Estimates, from a fitted model

Columns: ML-estimated E_g [electron volts]; ML-estimated bulk modulus B [GPa]
Ba1 H6 In2 O7 is 4.09, 49
EuCu2GeTe4 is 1.02, 40
HfS1.67Se0.33 is 1.70, 39
Pr0.99La0.01ErSe3 is 1.58, 70
Al5 Ge1 S12 Sr4 is 3.50, 42
Ga2 Li2 Se6 Si1 is 3.11, 35
Cd0.84Ba0.16SiO3 is 4.70, 110
Hf1 S4 Si1 is 2.91, 50